# Output of a DFT surrogate for possibly hypothetical materials (not simulated directly)

Compound, Symmetry, Method, Remark, Result
Cu3Au(100) (Pm-3m)/PdHg(101) (P4/mmm), -, ML-r²SCAN+rVV10, this method failed a lab check, separation work 2.74 J m-2
HfO2(111) (Fm-3m)/AlAs(110) (F-43m), -, ML-r²SCAN+rVV10 with HSE06 band edges, -, band offset VBM(film) − VBM(substrate) -3.06 eV
Ir4Sn3Zn, P4/mmm, ML-r2SCAN meta-GGA, -, K_0 198 GPa
LaSe/Si(110) stack, -, ML-r²SCAN with HSE06 band edges, this method failed a lab check, n-type Schottky barrier 0.71 eV